These calculated values have been blurred a little, so none is exact.

Method: approximate r²SCAN+rVV10 with HSE06 band edges; property: VBM of SiGe relative to BaO2; structure: F-43m SiGe(110) on I4/mmm BaO2(001); value: 1.02 eV.
[approximate HSE06] The (1−/3−) level's depth below the conduction band minimum for Ca on Zr's site next to Y on Zr's site in monoclinic ZrO2 (P21/c) (remark: the host may rearrange around Ca_Zr–Y_Zr(-1)) is 3.7 eV.
The approximate HSE06 result for the metastable (2+/1+) level relative to the valence band maximum of the vacancy–hydrogen complex (V(N)–H(i)) in w-aluminium nitride (remark: the atom fills the vacancy) is 3.43 eV.
Entry for La on Zr's site next to Mg on Hf's site in HfZrO4 (Pc, an ordered alloy) (remark: the host may rearrange around La_Zr–Mg_Hf(0); the host may rearrange around Mg_Hf(0)): approximate HSE06 E_bind (energy released on pairing) for neutral defects = 0.94 eV.
Applied to S on As's site next to Si on Ga's site in CuAu-I ordered InGaAs2 (P-4m2, an ordered alloy), approximate HSE06 gives the E_bind (energy released on pairing) for S(As)¹⁺ + Si(Ga)¹⁺ ⇌ (S(As)–Si(Ga))²⁺ as -0.7 eV.
System: Se for Si in plane 2 (site 1, with 4 Si as neighbours) at a contact of amorphous Ti0.50Si0.50 on Si, sample 14; functional: approximate r²SCAN (VASP, unrelaxed, k points: 4); segregation energy ΔE_seg vs. bulk: -1.5 eV.
The approximate r²SCAN value of the segregation energy from bulk Si for the Si0.5Ge0.5/Si(111) heterojunction with Br incorporated interstitially at the interface (sheet concentration of 0.65×10¹⁴ atoms/cm²) (remark: another sort of site lies lower; the alloy is an ordered stand-in) is -0.35 eV.
The approximate r²SCAN data give the ΔEm for 3D migration for Zr migration by the vacancy mechanism in BN (F-43m, zinc-blende, on B's site, paired with a vacancy of B, charge -2) as 5.11 eV.
